Estimated by a model fitted to DFT

gallium phosphide, interstitial Sn (Sn_i) diffusion, charge state 0 by ML-predicted DFT (r2SCAN) -> migration barrier 0.89 eV
silicon carbide in P6_3mc, No. 186, vacancy-mediated Sn diffusion on the C sublattice, 4H, charge state 0 by ML-DFT (r2SCAN) -> migration barrier 6.22 eV
zinc telluride, interstitial Pd (Pd_i) diffusion, charge state +2 by ML-hybrid DFT (HSE06) -> migration barrier 0.64 eV
titanium dioxide in I4_1/amd, No. 141, interstitial As (As_i) diffusion, anatase, charge state -1 by estimated DFT (r2SCAN) -> migration barrier 1.25 eV
zirconia in P4_2/nmc, No. 137, vacancy-mediated Ge diffusion on the Zr sublattice, tetragonal, charge state -4 by ML-estimated DFT (r2SCAN) -> migration barrier 2.83 eV
zirconium silicate in I4_1/amd, No. 141, interstitial Ge (Ge_i) diffusion, zircon-type, charge state 0 by estimated DFT (r2SCAN) -> migration barrier 0.45 eV
germanium dioxide in P3_121, No. 152, interstitial P (P_i) diffusion, α-quartz, charge state +3 by ML-hybrid DFT (HSE06) -> migration barrier 1.6 eV